Calculated results with some random noise added

| crystal | symmetry | system | method | remark | result |
|---|---|---|---|---|---|
| HfO₂ | Pca2₁, no. 29 | Zr–Zr complex (Zr(Hf)–Zr(Hf)) | approximate HSE06 | - | acceptor ionization energy (0/-1) 5.27 eV |
| β-Ga₂O₃ | - | Fe–Be complex (Fe(Ga)–Be(Ga)) | approximate HSE06 | - | E_bind for (Be(Ga)-Fe(Ga))× from Be(Ga)× + Fe(Ga)× (positive = bound) 0.31 eV |
| low quartz (SiO₂) | - | Mg–C complex (Mg(Si)–C(O)) | approximate HSE06 | C_O–Mg_Si(+1) may not be converged | ε(+1/0) − E_v 4.79 eV |
| α-Al₂O₃ | - | Zr–C complex (Zr(Al)–C(Al)) | approximate HSE06 | - | E_bind for (C(Al)-Zr(Al))•• from C(Al)• + Zr(Al)• (positive = bound) 0.62 eV |
| GaN | - | Si–Mn complex (Si(Ga)–Mn(Ga)) | approximate HSE06 | - | ε(+2/+1) − E_v 0.26 eV |